Surrogate-model predictions

Within ML-estimated r2SCAN+rVV10, NaInSe2 (01-12) [R-3m]/KErS2 (10-11) [R-3m] is found to have a work of separation W_sep of 0.58 J/m².

Within ML-estimated r2SCAN+rVV10, P63/mmc Ti2AlC(0001) on R-3m RbHoSe2(0001) (remark: this method failed a lab check: work of separation) is found to have a work of separation W_sep of 0.36 J/m².

Within ML-estimated r2SCAN+rVV10, Cmcm Zr3AlN(001) on R-3m PdCoO2(01-12) is found to have a work of separation W_sep of 3.51 J/m².

R-3m LiCoO2(0001) on Fddd RuGa2(001) was studied in ML-estimated r2SCAN+rVV10, where its work of separation W_sep equals 1.15 J/m².

Within ML-estimated r2SCAN+rVV10, HfSe3 (001) [P2_1/m]/Ba2PbO4 (110) [I4/mmm] is found to have a work of separation W_sep of 0.42 J/m².

Within ML-estimated r2SCAN+rVV10, Pt3Sn (111) on rock salt-type TaC (001) (remark: this method has passed no lab check, and failed one on pairs that react) is found to have a work of separation W_sep of 2.52 J/m².

P-421c Pd4S(110) on P63/mmc Zn(0001) was studied in ML-estimated r2SCAN+rVV10, where its work of separation W_sep equals 3.19 J/m².

Within ML-estimated r2SCAN+rVV10, PtSn2 (111) [Fm-3m]/SrF2 (110) [Fm-3m] (remark: this method failed a lab check: work of separation) is found to have a work of separation W_sep of 0.42 J/m².

Nb2C (100) [Pnma]/ZrSiS (001) [P4/nmm] was studied in ML-estimated r2SCAN+rVV10, where its work of separation W_sep equals 2.19 J/m².

YGe (010) [Cmcm]/NaHoS2 (0001) [R-3m] was studied in ML-estimated r2SCAN+rVV10 (remark: this method failed a lab check: work of separation), where its work of separation W_sep equals 0.9 J/m².

Within ML-estimated r2SCAN+rVV10, Sr4P2O (001) [I4/mmm]/HfO2 (001) [P4_2/nmc] is found to have a work of separation W_sep of 0.94 J/m².

Within ML-estimated r2SCAN+rVV10, MgCu2 (100) [Fd-3m]/Rb2TeCl6 (100) [Fm-3m] (remark: this method failed a lab check: work of separation) is found to have a work of separation W_sep of 0.36 J/m².

NiS (02-21) [R3m]/Ga (100) [Cmce] was studied in ML-estimated r2SCAN+rVV10, where its work of separation W_sep equals 1.33 J/m².

Li (110) [Im-3m]/Mo3B2 (201) [P4/mbm] was studied in ML-estimated r2SCAN+rVV10, where its work of separation W_sep equals 2.35 J/m².

Within ML-estimated r2SCAN+rVV10, I4/mmm WSi2(110) on Pm-3m LaZn(110) is found to have a work of separation W_sep of 2.91 J/m².

R-3m PdCoO2(01-12) on Pm-3m TaIr3(111) was studied in ML-estimated r2SCAN+rVV10, where its work of separation W_sep equals 2.91 J/m².

Within ML-estimated r2SCAN+rVV10, Pm-3n Mo3Si(110) on Pm-3n V3Sn(100) is found to have a work of separation W_sep of 4.98 J/m².

NbTe4 (111) [P4/mcc]/YCo5 (11-21) [P6/mmm] was studied in ML-estimated r2SCAN+rVV10, where its work of separation W_sep equals 2.3 J/m².

Within ML-estimated r2SCAN+rVV10, Fm-3m Ac(111) on Pm-3m TbMg(111) is found to have a work of separation W_sep of 1.59 J/m².

Pt (111) [Fm-3m]/LaCuOSe (100) [P4/nmm] was studied in ML-estimated r2SCAN+rVV10 (remark: this method failed a lab check: work of separation), where its work of separation W_sep equals 1.64 J/m².

Within ML-estimated r2SCAN+rVV10, Pbcn Rh2S3(100) on Fm-3m Ar(111) is found to have a work of separation W_sep of 0.16 J/m².

Within ML-estimated r2SCAN+rVV10, Ca (111) on Ta-terminated CuAl2-type Ta2B (001) (remark: this method has passed no lab check, and failed one on pairs that react) is found to have a work of separation W_sep of 2.17 J/m².

Within ML-estimated r2SCAN+rVV10, V3Sn (100) [Pm-3n]/TaN (11-20) [P-6m2] is found to have a work of separation W_sep of 4.53 J/m².

Within ML-estimated r2SCAN+rVV10, R-3m BaGeF6(01-12) on I4/mmm Sr4As2O(001) is found to have a work of separation W_sep of 0.73 J/m².

Within ML-estimated r2SCAN+rVV10, K (100) [Im-3m]/CoSn (10-10) [P6/mmm] is found to have a work of separation W_sep of 1.07 J/m².

I41md NbP(001) on P63mc ZnO(10-10) was studied in ML-estimated r2SCAN+rVV10 (remark: this method failed a lab check: work of separation), where its work of separation W_sep equals 2.49 J/m².

P42/mnm MnF2(100) on I4122 CdAs2(100) was studied in ML-estimated r2SCAN+rVV10, where its work of separation W_sep equals 0.39 J/m².

SiC (100) [F-43m]/CsAgO (110) [I4/m] was studied in ML-estimated r2SCAN+rVV10, where its work of separation W_sep equals 0.86 J/m².

Within ML-estimated r2SCAN+rVV10, F-43m CuCl(110) on I-4 Cu2ZnSnS4(100) is found to have a work of separation W_sep of 0.68 J/m².

Within ML-estimated r2SCAN+rVV10, In (110) [I4/mmm]/CuRhO2 (01-12) [R-3m] (remark: this method failed a lab check: work of separation) is found to have a work of separation W_sep of 1.71 J/m².

YZn (111) [Pm-3m]/SrGa4 (112) [I4/mmm] was studied in ML-estimated r2SCAN+rVV10, where its work of separation W_sep equals 1.91 J/m².

Within ML-estimated r2SCAN+rVV10, TaAs2 (10-1) [C2/m]/ZrNi3 (0001) [P6_3/mmc] is found to have a work of separation W_sep of 2.75 J/m².